Surrogate-model predictions for possibly hypothetical materials (not first-principles results).

We ran ML-PBEsol + spin-orbit coupling on Zn2Rh3Mg in P4/mmm and found that its ρ(300 K) is 6.2 μΩ·cm.
We ran ML-r²SCAN on Ni17S18 in R-3m and found that its ρ(300 K) is 50 μΩ·cm.
We ran ML-r²SCAN on Ag2RbPt2 in P42/mnm and found that its ρ(300 K) is 13.3 μΩ·cm.
We ran ML-r²SCAN on Rh3Sr2 in R-3m and found that its ρ(300 K) is 56 μΩ·cm.
When Ca2Fe5B4 in Fmmm is calculated with ML-r²SCAN, the ρ(300 K) is 59 μΩ·cm.
We ran ML-r²SCAN on Sn2Ru2La in Pca21 and found that its ρ(300 K) is 87 μΩ·cm.
We ran ML-r²SCAN on CaFeN4 in P-1 and found that its ρ(300 K) is 81 μΩ·cm.
We ran ML-PBEsol on Fe2ScYSi2 in P4/nmm and found that its ρ(300 K) is 72 μΩ·cm.
When Zr6SnSi2 in P-62c is calculated with ML-PBEsol, the ρ(300 K) is 42.7 μΩ·cm.
When ordered TbSi1.5Ge0.5 in I41/amd is calculated with ML-r²SCAN, the ρ(300 K) is 34.0 μΩ·cm.
We ran ML-r²SCAN on Ca2Cr5N in R-3m and found that its ρ(300 K) is 65 μΩ·cm.
When Rh3AsTe2 in P-62m is calculated with ML-r²SCAN, the ρ(300 K) is 42.5 μΩ·cm.
When Mo3N4 in C2/m is calculated with ML-r²SCAN, the ρ(300 K) is 62 μΩ·cm.
We ran ML-r²SCAN on Se3Tc2Zn in P-3m1 and found that its ρ(300 K) is 113 μΩ·cm.
We ran ML-PBEsol on MgZr3C in Cmcm and found that its ρ(300 K) is 51 μΩ·cm.
When La7Si15Pd8Pt in Cmc21 is calculated with ML-r²SCAN, the ρ(300 K) is 69 μΩ·cm.
When BeCo5 in Amm2 is calculated with ML-PBEsol, the ρ(300 K) is 6.8 μΩ·cm.
When Ir2CaB2 in I4/mmm is calculated with ML-r²SCAN, the ρ(300 K) is 19.6 μΩ·cm.
When Y4Rh9Si5 in R-3m is calculated with ML-r²SCAN, the ρ(300 K) is 43.4 μΩ·cm.
We ran ML-r²SCAN on Au7Bi8ZnEu8Ca8 in F-43m and found that its ρ(300 K) is 73 μΩ·cm.
When CoTa2 in I4/mcm is calculated with ML-PBEsol + spin-orbit coupling, the ρ(300 K) is 55 μΩ·cm.
When GaPdO2 in P63/mmc is calculated with ML-r²SCAN, the ρ(300 K) is 6.0 μΩ·cm.
We ran ML-r²SCAN on Hf2AgN in Cmcm and found that its ρ(300 K) is 41.8 μΩ·cm.
We ran ML-PBEsol on Cu7Hf7NaGe7C6 in Fmm2 and found that its ρ(300 K) is 19.9 μΩ·cm.
We ran ML-PBEsol + spin-orbit coupling on Ta3Si in P3 and found that its ρ(300 K) is 177 μΩ·cm.
When SnRe3Ta12Nd3C13 in Pm is calculated with ML-r²SCAN, the ρ(300 K) is 72 μΩ·cm.
When Ag2YSi2 in I4/mmm is calculated with ML-r²SCAN, the ρ(300 K) is 12.0 μΩ·cm.
We ran ML-PBEsol on ScTi2BN4 in Pca21 and found that its ρ(300 K) is 37.7 μΩ·cm.
When Ir3AgCu2Ti18 in F4132 is calculated with ML-r²SCAN, the ρ(300 K) is 230 μΩ·cm.
We ran ML-PBEsol on Co3CuAl in Pm-3m and found that its ρ(300 K) is 8.9 μΩ·cm.
When hafnium monoboride (HfB) in Cmcm is calculated with ML-r²SCAN, the ρ(300 K) is 16.2 μΩ·cm.
When Pt2Co3Zr2 in R-3 is calculated with ML-r²SCAN, the ρ(300 K) is 54 μΩ·cm.